Sc$_3$GaO$_6$ [#206] by ML-DFT (r2SCAN) → modulus of elasticity in shear 82 GPa
GaP [#186], P-on-Ga antisite (PGa) by ML-DD-RSH-CAM (remark: further charges may be stable) → donor level (+1/0) above E$_v$ 1.21 eV
a-Zr$_{0.63}$La$_{0.15}$Au$_{0.15}$Y$_{0.07}$ by ML-DFT (r2SCAN) (remark: a learned potential made the glass) → mass density 7.62 g/cc
W$_3$AcTe$_4$ [#12], (11$\bar{2}$) slab by ML-r2SCAN+rVV10 → γ$_{surf}$ 0.60 J/m^2
hexagonal Cr$_2$AlC(0001)/trigonal GeO$_2$(10$\bar{1}$0) interface by ML-r2SCAN+rVV10 (remark: this method failed a lab check) → work per unit area to separate the interface into two free surfaces 3.60 J/m^2
non-crystalline Ge$_{0.4}$Ta$_{0.4}$Al$_{0.12}$Nb$_{0.08}$O$_{2.18}$ by ML-r2SCAN+rVV10 (remark: a learned potential made the glass) → mass density 5.37 g/cc
Ba$_2$MgN$_2$ [#139], Ba interstitial ($\mathrm{Ba_{i}}$), in the growth that favours it most by ML-r2SCAN with HSE06 band edges (remark: further charges may be stable) → formation energy with the Fermi level at midgap 2.65 eV
CaLaVSbIrO$_{10}$ [#6] by ML-r2SCAN and HSE06 → high-frequency relative permittivity 4.78
BaH$_2$ [#62], (101) slab, from the bulk band edges by ML-hybrid DFT (HSE06) → ionisation energy 4.93 eV
TaGaSeO$_3$ [#127] by ML-r2SCAN+U+rVV10 and HSE06 → static dielectric constant κ 26.4
amorphous Fe0.9Hf0.1O1.55 on 4H-SiC by ML-r2SCAN with hybrid band edges (remark: a learned potential made the glass; this method failed a lab check) → conduction-band offset ΔE$_c$ (barrier for electrons) 0.03 eV
cubic Pr$_2$O$_3$, O interstitial ($\mathrm{O_{i}}$) by ML-hybrid DFT (HSE06) (remark: further charges may be stable; 4f levels left out) → donor level (+1/0) above E$_v$ 0.54 eV
Ca$_2$RuCoSn$_2$ [#72], (101) slab by ML-DFT (r2SCAN) → E$_{vac}$ − E$_F$ 3.31 eV
La$_7$Ta$_{14}$In$_6$BS$_{14}$ [#42] by ML-DFT (r2SCAN) → E$_f$ -1.20 eV per atom
Al$_{0.9375}$Ga$_{0.0625}$As$_{0.5}$P$_{0.5}$/Al$_{0.6875}$Ga$_{0.3125}$As$_{0.9375}$P$_{0.0625}$, pseudomorphic on GaAs(001) by ML-HSE06 with spin–orbit coupling (remark: this method failed a lab check) → barrier height for electrons going from Al$_{0.9375}$Ga$_{0.0625}$As$_{0.5}$P$_{0.5}$ to Al$_{0.6875}$Ga$_{0.3125}$As$_{0.9375}$P$_{0.0625}$ 0.35 eV
Mo3Ir on amorphous HfO2 with 2 O/nm² between them by ML-DFT (r2SCAN) (remark: a learned potential made the glass; this method failed a lab check) → effective gate work function φ$_m$,eff 4.23 eV
Hf$_7$Si [#62] by ML-DFT (PBEsol) → E$_f$ -0.19 eV per atom
cubic Al(111)/cubic BaO(100) contact by ML-r2SCAN+rVV10 with HSE06 band edges (remark: this method failed a lab check) → n-type barrier height 0.24 eV
Ba2CdNpO6 [P21/c] by ML-hybrid DFT (HSE06) → predicted bandgap energy 3.99 eV
Ga$_2$Se$_3$ [#41], neutral missing Se atom (VSe), Se-rich by ML-r2SCAN+rVV10 → formation energy 1.64 eV
Sr$_3$ZrTi$_2$O$_9$ [#12] by ML-DFT (r2SCAN) → predicted bandgap energy 2.55 eV
Ga$_3$S$_4$ [#227] by ML-DFT (r2SCAN) → predicted bandgap energy 0.00 eV
Y$_6$Pd$_2$Ag [#71], neutral missing Ag atom (VAg), Ag-rich by ML-DFT (r2SCAN) → formation energy 1.39 eV
non-crystalline Ga$_{0.48}$Sb$_{0.27}$Se$_{0.25}$ by ML-r2SCAN with HSE06's shift (remark: a learned potential made the glass; this method failed a lab check) → predicted Tauc gap 0.61 eV